Machine-learning estimates, not calculations

Q: What does surrogate r²SCAN+rVV10 give for orthorhombic K2SO4(001) covered by trigonal BaMg2As2(10-11)?
A: The work of separation is 0.43 J/m².

Task: estimate the surrogate r²SCAN+rVV10 result for tetragonal LaOF(001) covered by cubic AlAs(100).
Answer: work of separation 1.23 J/m²

Task: estimate the surrogate r²SCAN+rVV10 result for SnSe(111) (Cmcm) covered by rhombohedral IrF3(10-14).
Answer: work of separation 2.27 J/m²

Q: What does surrogate r²SCAN+rVV10 give for orthorhombic Sb2S3(101) covered by hexagonal Ti(0001) (remark: this method failed a lab check: work of separation)?
A: The work of separation is 3.53 J/m².

Q: What does surrogate r²SCAN+rVV10 give for hexagonal YCuO2(11-20) covered by rhombohedral CsICl2(01-12)?
A: The work of separation is 0.6 J/m².

Task: estimate the surrogate r²SCAN+rVV10 result for Cmcm YSi(010) on P63/mmc AlTi4N3(0001).
Answer: work of separation 2.61 J/m²

Task: estimate the surrogate r²SCAN+rVV10 result for Fd-3m MgCu2(100) on Pnma Ni2Si(001).
Answer: work of separation 3.32 J/m²

Task: estimate the surrogate r²SCAN+rVV10 result for orthorhombic Ag2BaSnS4(010) covered by rhombohedral TlBiTe2(0001).
Answer: work of separation 0.3 J/m²